ML estimates for real and hypothetical materials (not simulated directly):

ML-r2SCAN+rVV10 gives N16H12 (space group P21/c) a hole mass of 7.6 m_e.